Machine-learning estimates, not calculations

compound	symmetry	case	functional	remark	result
monoclinic HfO2	P21/c	In on Hf's site next to interstitial Ni	surrogate HSE06	-	binding energy of the complex ($\mathrm{In_{Hf}}$′ + $\mathrm{Ni_{i}}^{•}$ → ($\mathrm{In_{Hf}}$–$\mathrm{Ni_{i}}$)$^{×}$, > 0 is attractive) 0.56 eV
w-AlN	-	As-La pair ($\mathrm{As_{N}}$–$\mathrm{La_{Al}}$)	ML-predicted HSE06	-	binding energy of the complex ($\mathrm{As_{N}}^{•••}$ + $\mathrm{La_{Al}}^{•}$ → ($\mathrm{As_{N}}$–$\mathrm{La_{Al}}$)$^{••••}$, > 0 is attractive) 1.14 eV
zincblende BAs	-	migration of the C interstitial, charge state +2	ML-r²SCAN	-	migration barrier 1.17 eV
α-quartz SiO2	P3221	Ag on Si's site next to interstitial Cu	estimated HSE06	shallow levels aren't counted	(+/0) donor level below the conduction band 5.75 eV
diamond cubic Si	Fd-3m	Te on Si's site next to interstitial Na	surrogate HSE06	shallow levels aren't counted	(2+/+) double donor level below the conduction band 0.78 eV
α-Al$_{2}$O$_{3}$	-	Zr-K pair ($\mathrm{Zr_{Al}}$–$\mathrm{K_{i}}$)	ML-estimated HSE06	shallow levels aren't counted	(+/0) donor level below the conduction band 1.64 eV
monoclinic ZrO2	P21/c	Ba on Zr's site next to Hf on Zr's site	ML-predicted HSE06	shallow levels aren't counted	(0/2−) transition level above the valence band 1.59 eV
bixbyite In$_{2}$O$_{3}$	-	migration of the Mo interstitial, charge state +2	surrogate r²SCAN	-	migration barrier 1.6 eV